| formula | symmetry | case | theory | remark | result |
|---|---|---|---|---|---|
| AuPaBr6 | P-1 | - | ML-r2SCAN+rVV10 | - | enthalpy of formation -1.18 eV/atom |
| Al-Ni compound AlNi$_{2}$ | Immm, no. 71 | (110) surface | ML-RPBE | - | RPBE adsorption energy of CH$_{3}$ 0.77 eV |
| Ag$_{2}$Sc$_{2}$ZrS$_{6}$ (silver scandium zirconium sulfide) | P-31m, no. 162 | - | ML-r2SCAN meta-GGA | - | static dielectric constant ε$_{0}$ 26.5 |
| amorphous Si$_{0.54}$Ta$_{0.2}$La$_{0.18}$Ti$_{0.08}$O$_{1.616}$N$_{0.263}$ | - | - | ML-HSE06 hybrid DFT | a learned potential made the glass | predicted electronic gap counting tail states 3.96 eV |
| BaLiAgP$_{2}$O$_{7}$(001) | P2$_{1}$/c, no. 14 | from the bulk band edges | ML-r2SCAN meta-GGA | - | ionization energy 5.78 eV |
| CaC2O4 | Pmna | Cl on O's site, in the growth that favours it most | ML-r2SCAN with HSE06 band edges | further charges may be stable | ΔH$_{f}$ (E$_{F}$ = E$_{VBM}$ + E$_{g}$/2) 1.90 eV |
| TaNi2 on β-Ga2O3(100) | - | - | ML-r2SCAN with HSE06 band edges | this method failed a lab check | n-type barrier height 0.35 eV |
| Al$_{4}$Hf$_{3}$O$_{12}$ (aluminum hafnium oxide) | P-1, no. 2 | (02-1) surface | ML-r2SCAN meta-GGA | - | surface formation energy 1.30 J/m^2 |
| Zn-Ir-Ga compound Zn$_{2}$Ir$_{2}$Ga | C2/c, no. 15 | (010) surface | ML-r2SCAN meta-GGA | - | surface formation energy 1.45 J/m^2 |
| Re | P63/mmc | dilute S solute | ML-r2SCAN meta-GGA | - | solution energy referenced to the solute's elemental chemical potential 1.93 eV |
| P4/nmm ZrS(001) on R-3m RbYS2(10-14) | - | - | ML-r2SCAN+rVV10 | this method failed a lab check | interface separation energy 0.50 J/m^2 |
| Ni-Pd compound Ni$_{2}$Pd | P6$_{3}$/mmc, no. 194 | (0001) surface | ML-r2SCAN meta-GGA | - | ΔE_NH$_{3}$* (r2SCAN) -0.81 eV |
| α-Al (100) deposited on cubic CsAu (110) | - | - | ML-r2SCAN+rVV10 with HSE06 band edges | this method failed a lab check | n-type barrier height 0.00 eV |
| MoP contact to Si (110), with Sr segregated at the interface | - | - | ML-r2SCAN with HSE06 band edges | this method failed a lab check | n-type barrier height 0.35 eV |
| Zn0.4375Cd0.5625S/In0.375Al0.625As on Zn0.375Cd0.625Se(001) | - | - | ML-HSE06 + SOC | this method failed a lab check | band offset VBM(first layer) − VBM(second layer) -1.02 eV |
| Ca$_{5}$Si$_{3}$ contact to ZnO (10-10) | - | - | ML-r2SCAN meta-GGA | - | interfacial energy γ -2.16 J/m^2 |
| N2Ta2Tl | I4/mmm | - | ML-r2SCAN meta-GGA | - | enthalpy of formation -0.72 eV/atom |
| Cu$_{11}$V$_{12}$O$_{36}$ (copper vanadium oxide) | C2, no. 5 | neutral O vacancy, in the oxygen-rich limit | ML-r2SCAN meta-GGA | - | formation enthalpy 3.16 eV |
| 1L-h-BN in contact with TiSe$_{2}$ | - | - | ML-r2SCAN+rVV10 | - | work of separation without relaxation 0.26 J/m^2 |
| NaSmO$_{2}$ (sodium samarium oxide) | I4$_{1}$/amd, no. 141 | (101) surface | ML-r2SCAN meta-GGA | - | surface formation energy 0.84 J/m^2 |
| Os(0001) on BiOCl(001) (matlockite structure) | - | - | ML-r2SCAN+rVV10 | this method failed a lab check | work of interfacial separation per unit area 0.52 J/m^2 |
| GaNb$_{3}$K$_{2}$Se$_{4}$O$_{20}$ | P2$_{1}$/m, no. 11 | at 300 kelvin | ML-r2SCAN meta-GGA | - | isotope-pure lattice thermal conductivity (LTC) 0.89 W/mK |
| TiSn$_{6}$O$_{8}$ (titanium tin oxide) | I-4, no. 82 | - | ML-r2SCAN meta-GGA | - | ε$_{elec}$ from r2SCAN 5.55 |
| YTh3As4 | Pm-3m | - | ML-GGA-PBEsol | - | predicted bandgap 0.00 eV |